Machine-learning estimates, not calculations

[ML-estimated r2SCAN+rVV10] hexagonal FeSn (20-21)/tetragonal SrCu2O2 (100) interface (remark: this method failed a lab check: work of separation): separation work = 1.25 J/m²
[ML-estimated r2SCAN+rVV10] cubic AlAs (100)/tetragonal PrOI (001) interface: separation work = 0.43 J/m²
[ML-estimated r2SCAN+rVV10] trigonal Mg3Nb6O11 (11-20)/rhombohedral CaCN2 (01-12) interface: separation work = 1.01 J/m²
[ML-estimated r2SCAN+rVV10] Fm-3m ScS(100) on P41212 SiO2(001) (remark: this method failed a lab check: work of separation): separation work = 2.03 J/m²
[ML-estimated r2SCAN+rVV10] orthorhombic CrB (021)/rhombohedral BaGeF6 (01-12) interface (remark: this method failed a lab check: work of separation): separation work = 1.34 J/m²
[ML-estimated r2SCAN+rVV10] L12 VRh3 (110)/B2 TiRe (110) interface: separation work = 5.06 J/m²
[ML-estimated r2SCAN+rVV10] Pm-3m AuZn(110) on Cmcm InBr(010) (remark: this method failed a lab check: work of separation): separation work = 0.73 J/m²
[ML-estimated r2SCAN+rVV10] orthorhombic W2C (101)/rhombohedral MgAl2Se4 (0001) interface (remark: this method failed a lab check: work of separation): separation work = 0.96 J/m²
[ML-estimated r2SCAN+rVV10] cubic YZn (110)/tetragonal Hf3Si2 (110) interface: separation work = 3.53 J/m²
[ML-estimated r2SCAN+rVV10] cubic Co2MnGa (100)/tetragonal AlInP2 (001) [zincblende (100)] interface (remark: this method failed a lab check: work of separation): separation work = 2.31 J/m²
[ML-estimated r2SCAN+rVV10] body-centered tetragonal In (001)/fcc Ni (111) interface: separation work = 2.52 J/m²
[ML-estimated r2SCAN+rVV10] β-WP2 (010)/cubic RuGe (100) interface (remark: this method failed a lab check: work of separation): separation work = 2.66 J/m²
[ML-estimated r2SCAN+rVV10] hexagonal ZnO (10-10)/orthorhombic Cs2Se3 (110) interface: separation work = 0.57 J/m²
[ML-estimated r2SCAN+rVV10] orthorhombic Cu2SnTe3 (010)/cubic GaSb (110) interface (remark: this method failed a lab check: work of separation): separation work = 1.03 J/m²
[ML-estimated r2SCAN+rVV10] Ni(111) on OsO2(110) (rutile structure) (remark: this method has passed no lab check, and failed one on pairs that react): ideal work of separation (W_sep) = 2.48 J/m²
[ML-estimated r2SCAN+rVV10] tetragonal TiAl (110)/body-centered tetragonal In (101) interface: separation work = 2.02 J/m²